Estimated by a model fitted to DFT

orthorhombic AuSn$_4$(010) with a cubic LiZn(100) overlayer was studied in surrogate r2SCAN+rVV10, where its work of separation equals 1.55 J/m². cubic MnS(100) with a cubic LuS(100) overlayer was studied in surrogate r2SCAN+rVV10 (remark: this method failed a lab check: work of separation), where its work of separation equals 1.54 J/m². monoclinic SrAl$_4$O$_7$(001) with a cubic ZrRu(110) overlayer was studied in surrogate r2SCAN+rVV10 (remark: this method failed a lab check: work of separation), where its work of separation equals 2.37 J/m². cubic MgAg(111) with an orthorhombic Cu$_3$Ge(001) overlayer was studied in surrogate r2SCAN+rVV10, where its work of separation equals 2.16 J/m². Within surrogate r2SCAN+rVV10, fcc Pd(100) with a rutile RuO$_2$(101) overlayer is found to have a work of separation of 2.32 J/m². cubic C(111) with a half-Heusler TmNiSb(110) overlayer was studied in surrogate r2SCAN+rVV10, where its work of separation equals 3.15 J/m². tetragonal BaMoO$_4$(112) with an orthorhombic antiperovskite Ba$_3$GeO(010) overlayer was studied in surrogate r2SCAN+rVV10, where its work of separation equals 0.91 J/m². Within surrogate r2SCAN+rVV10, orthorhombic V$_3$B$_4$(001) with a hexagonal Cd(0001) overlayer is found to have a work of separation of 2.39 J/m². orthorhombic MgGeN$_2$(010) with an orthorhombic PtGe(001) overlayer was studied in surrogate r2SCAN+rVV10 (remark: this method failed a lab check: work of separation), where its work of separation equals 2.15 J/m². Pm-3m Ti3AlC(110) on P42/ncm AuI(001) was studied in surrogate r2SCAN+rVV10 (remark: this method failed a lab check: work of separation), where its work of separation equals 1.79 J/m². orthorhombic Sr$_2$Nb$_2$O$_7$(010) with a tetragonal AgLaOS(001) overlayer was studied in surrogate r2SCAN+rVV10, where its work of separation equals 0.69 J/m². trigonal MgAl$_2$C$_2$(0001) with a hexagonal Cd(0001) overlayer was studied in surrogate r2SCAN+rVV10 (remark: this method failed a lab check: work of separation), where its work of separation equals 0.87 J/m². Within surrogate r2SCAN+rVV10, cubic SnTe(100) with a cubic GaN(100) overlayer is found to have a work of separation of 2.93 J/m². Within surrogate r2SCAN+rVV10, P6422 TaSi2(0001) on I4/mmm Pr2O2Te(101) (remark: this method failed a lab check: work of separation) is found to have a work of separation of 1.11 J/m². orthorhombic GeAsSe(001) with an orthorhombic NiGe(011) overlayer was studied in surrogate r2SCAN+rVV10 (remark: this method failed a lab check: work of separation), where its work of separation equals 0.44 J/m². ilmenite-type CaSnO$_3$(0001) with a cubic ZnS(110) overlayer was studied in surrogate r2SCAN+rVV10, where its work of separation equals 0.43 J/m². Within surrogate r2SCAN+rVV10, cubic Ge(100) with a cubic Cu$_3$NbS$_4$(100) overlayer is found to have a work of separation of 0.72 J/m². Within surrogate r2SCAN+rVV10, F-43m SiC(111)B on Cmcm KCuO2(010) is found to have a work of separation of 1.04 J/m². Fm-3m LiCl(100) on I-42d CuBS2(101) was studied in surrogate r2SCAN+rVV10, where its work of separation equals 0.39 J/m². cubic CeO$_2$(110) with a hexagonal VB$_2$(10-11) overlayer was studied in surrogate r2SCAN+rVV10 (remark: this method failed a lab check: work of separation), where its work of separation equals 1.38 J/m². scheelite-type CaZnF$_4$(001) with an orthorhombic HfSi(210) overlayer was studied in surrogate r2SCAN+rVV10 (remark: this method failed a lab check: work of separation), where its work of separation equals 1.31 J/m². Within surrogate r2SCAN+rVV10, cubic RuS$_2$(100) with a tetragonal AgAuF$_4$(100) overlayer is found to have a work of separation of 0.99 J/m². P63/mmc Zr3Al3C5(0001) on Fd-3m MgCu2(111) was studied in surrogate r2SCAN+rVV10, where its work of separation equals 3 J/m². tetragonal AlInAs$_2$(001) [zincblende (100)] with a cubic InAs(110) overlayer was studied in surrogate r2SCAN+rVV10, where its work of separation equals 0.62 J/m².